Surrogate-model predictions

| Compound | Functional | Remark | Work of separation [J/m²] |
|---|---|---|---|
| I4/mcm Co2B(110) on P42/mnm MoO2(001) | ML-r²SCAN+rVV10 | - | 2.94 |
| Zn$_2$PN$_3$(100) [Cmc2$_1$] covered by Cu$_3$Sn(100) [Pmmn] | ML-r²SCAN+rVV10 | this method failed a lab check: work of separation | 1.36 |
| Pt(001)/PbWO$_4$(101) (scheelite type) | ML-r²SCAN+rVV10 | this method failed a lab check: a work of adhesion's change between two substrates | 0.85 |
| Ca(111) [Fm$\bar{3}$m] covered by CoSi$_2$(111) [Fm$\bar{3}$m] | ML-r²SCAN+rVV10 | - | 3.04 |
| LaRh$_2$(111) [Fd$\bar{3}$m] covered by TaIr$_3$(111) [Pm$\bar{3}$m] | ML-r²SCAN+rVV10 | - | 3.76 |
| CuZn(110)/AlF$_3$(10$\bar{1}$0) (rhombohedral trifluoride type) | ML-r²SCAN+rVV10 | this method failed a lab check: a work of adhesion's change between two substrates | 0.22 |
| Pa-3 ZnSe2(100) on Pca21 PtGeSe(010) | ML-r²SCAN+rVV10 | - | 1.1 |
| Pd(001)/Na$_2$O(110) (antifluorite type) | ML-r²SCAN+rVV10 | this method failed a lab check: a work of adhesion's change between two substrates | 1.48 |